Estimates from a network trained on simulations for possibly hypothetical materials

Calculations on palladium vacancy migration in monoclinic ZnSiNi8Pd3 [No. 5] (path: the easiest) with ML-r2SCAN on a learned potential's paths yield a migration energy barrier of 1.08 eV.
Calculations on diffusion of interstitial strontium in orthorhombic ordered Sr0.75Ca0.25S [No. 65] (ion charge: 1, path: the easiest) with ML-HSE06 on a learned potential's paths yield a migration energy barrier of 0.94 eV.
With ML-HSE06 on a learned potential's paths, we obtain for Ge migration by the interstitial mechanism in PdGe2O6 [P42/mnm] (charge: 2, path: the easiest) a migration energy barrier of 1.22 eV.
With ML-r2SCAN+rVV10 on a learned potential's paths, we obtain for barium vacancy migration in monoclinic Li4Ba3Bi4 [No. 5] (path: the easiest) a migration energy barrier of 1.05 eV.
With ML-HSE06 on a learned potential's paths, we obtain for diffusion of interstitial tin in orthorhombic K2Sn2Se3 [No. 59] (ion charge: 2, path: the easiest) a migration energy barrier of 0.37 eV.
Calculations on diffusion of interstitial nitrogen in monoclinic Y2Ti2N3 [No. 12] (path: the easiest) with ML-r2SCAN on a learned potential's paths yield a migration energy barrier of 1.28 eV.
Calculations on selenium vacancy migration in orthorhombic Sc2Se3 [No. 71] (ion charge: -2, path: the easiest) with ML-r2SCAN+rVV10 on a learned potential's paths yield a migration energy barrier of 1.66 eV.
Calculations on Mg migration by the interstitial mechanism in MgGa2SiP4 [I-4] (charge: 3, path: the easiest) with ML-HSE06 on a learned potential's paths yield a migration energy barrier of 0.63 eV.
With ML-HSE06 on a learned potential's paths, we obtain for indium vacancy migration in trigonal Mg3In2S6 [No. 164] (ion charge: 1, path: the easiest) a migration energy barrier of 0.91 eV.
Calculations on potassium vacancy migration in monoclinic KTa3O8 [No. 15] (ion charge: 1, path: the easiest) with ML-HSE06 on a learned potential's paths yield a migration energy barrier of 1.42 eV.
With ML-r2SCAN+rVV10 on a learned potential's paths, we obtain for gallium vacancy migration in cubic ordered GaSb0.75As0.25 [No. 215] (ion charge: 3, path: the easiest) a migration energy barrier of 1.59 eV.
Calculations on Zn migration by the interstitial mechanism in Zn3WN4 [Pmn21] (charge: 2, path: the easiest) with ML-HSE06 on a learned potential's paths yield a migration energy barrier of 0.27 eV.
Calculations on polonium vacancy migration in monoclinic SrPo3 [No. 12] (path: the easiest) with ML-r2SCAN on a learned potential's paths yield a migration energy barrier of 0.39 eV.
With ML-r2SCAN+rVV10 on a learned potential's paths, we obtain for In migration by the interstitial mechanism in In8Sn7P [F-43m] (charge: 3, path: the easiest) a migration energy barrier of 0.39 eV.
Calculations on H migration by the vacancy mechanism in LiBr·H2O [Cmcm] (charge: 1, path: the easiest) with ML-r2SCAN on a learned potential's paths yield a migration energy barrier of 0.27 eV.
Calculations on S migration by the vacancy mechanism in ZnS [P63mc] (charge: -2, path: the easiest) with ML-HSE06 on a learned potential's paths yield a migration energy barrier of 1.69 eV.